Machine-learning estimates, not calculations

Calculations on orthorhombic PtGe2 (010)/cubic CdTe (100) with ML-predicted r²SCAN+rVV10 (remark: this method failed a lab check: work of separation) yield a work of separation of 0.6 J m-2.
Calculations on α-Pt2Si (101)/rhombohedral BaNiF6 (11-20) with ML-predicted r²SCAN+rVV10 (remark: this method failed a lab check: work of separation) yield a work of separation of 1 J m-2.
Calculations on P63/mmc Ta2AlC(0001) on I4/mcm Zr2Ni(101) with ML-predicted r²SCAN+rVV10 yield a work of separation of 4.3 J m-2.
Calculations on Sr-terminated SrMoO3 (001) (cubic perovskite type) with a Pt (111) overlayer with ML-predicted r²SCAN+rVV10 (remark: this method has passed no lab check, and failed one on pairs that react) yield a work of separation of 2 J m-2.
With ML-predicted r²SCAN+rVV10, we obtain for C (111) (diamond structure) with a Bi (0001) overlayer (remark: this method failed its lab check) a work of separation of 0.4 J m-2.
Calculations on Ta-terminated Ta2B (001) (CuAl2 type) with a Ca (111) overlayer with ML-predicted r²SCAN+rVV10 (remark: this method has passed no lab check, and failed one on pairs that react) yield a work of separation of 2.2 J m-2.
With ML-predicted r²SCAN+rVV10, we obtain for Pnma IrSi(011) on P212121 BaGeO3(001) (remark: this method failed a lab check: work of separation) a work of separation of 1.4 J m-2.
Calculations on hexagonal NbB2 (11-20)/orthorhombic SrCaSn (100) with ML-predicted r²SCAN+rVV10 (remark: this method failed a lab check: work of separation) yield a work of separation of 1.8 J m-2.
With ML-predicted r²SCAN+rVV10, we obtain for tetragonal Pd4S (001)/fcc Cu (111) a work of separation of 3.4 J m-2.
With ML-predicted r²SCAN+rVV10, we obtain for tetragonal TiAl3 (101)/rhombohedral SmSI (0001) (remark: this method failed a lab check: work of separation) a work of separation of 0.5 J m-2.
With ML-predicted r²SCAN+rVV10, we obtain for tetragonal Nb5Se4 (110)/orthorhombic KCuO2 (010) (remark: this method failed a lab check: work of separation) a work of separation of 0.2 J m-2.
Calculations on hcp Lu (10-11)/trigonal MgCl2 (0001) with ML-predicted r²SCAN+rVV10 (remark: this method failed a lab check: work of separation) yield a work of separation of 0.4 J m-2.
With ML-predicted r²SCAN+rVV10, we obtain for L12 VRh3 (100)/tetragonal InGaSb2 (100) [zincblende (110)] (remark: this method failed a lab check: work of separation) a work of separation of 2.8 J m-2.
Calculations on orthorhombic HfSi (001)/orthorhombic TiGe2 (111) with ML-predicted r²SCAN+rVV10 yield a work of separation of 2.2 J m-2.
With ML-predicted r²SCAN+rVV10, we obtain for monoclinic CuAl (10-1)/hexagonal Zn (0001) a work of separation of 1.8 J m-2.
With ML-predicted r²SCAN+rVV10, we obtain for Na2O (111) (antifluorite type) with an AgMg (110) overlayer (remark: this method failed a lab check: a work of adhesion's change between two substrates) a work of separation of 0.7 J m-2.
With ML-predicted r²SCAN+rVV10, we obtain for cubic HfW2 (111)/hexagonal MoTe2 (0001) (remark: this method failed a lab check: work of separation) a work of separation of 1.8 J m-2.
With ML-predicted r²SCAN+rVV10, we obtain for tetragonal NbTe4 (111)/CaCu5-type YCo5 (11-21) a work of separation of 2.3 J m-2.
Calculations on cubic ZrN (100)/fcc Rh (111) with ML-predicted r²SCAN+rVV10 yield a work of separation of 3.6 J m-2.
Calculations on cubic Li3Sb (100)/cubic ScPdSb (110) with ML-predicted r²SCAN+rVV10 yield a work of separation of 1.2 J m-2.
With ML-predicted r²SCAN+rVV10, we obtain for cubic TaIr3 (100)/rhombohedral NaInSe2 (10-14) (remark: this method failed a lab check: work of separation) a work of separation of 2 J m-2.
Calculations on fcc Co (100)/cubic CdTe (100) with ML-predicted r²SCAN+rVV10 (remark: this method failed a lab check: work of separation) yield a work of separation of 1.7 J m-2.
With ML-predicted r²SCAN+rVV10, we obtain for C2/m Pt3Si(11-1) on P-62m TaN(11-20) a work of separation of 1.9 J m-2.
Calculations on hexagonal NbN (10-10)/cubic CrN (100) with ML-predicted r²SCAN+rVV10 (remark: this method failed a lab check: work of separation) yield a work of separation of 3.7 J m-2.